ML-r2SCAN+rVV10 predicts that the (101) facet of tetragonal Y₂Te (I4/mmm) has a surface energy per unit area of 1.07 J m⁻².

ML-r2SCAN+U predicts that the (010) surface of Ca4Mn3O10 (Cmce) has a surface energy per unit area of 0.95 J m⁻².

ML-DFT (r2SCAN) predicts that the (011̄2) facet of rhombohedral Cu₄Pt₃ (R3) has a surface energy per unit area of 1.75 J m⁻².

ML-DFT (r2SCAN) gives the (010) facet of triclinic Hf₇Na₄SiN₁₂ (P1̄) a surface energy per unit area of 1.23 J m⁻².